Predictions of a model fitted to DFT for real and hypothetical materials:

ML-r2SCAN meta-GGA run on Y2CaAuO4 (P-6m2) finished: electronic permittivity = 4.84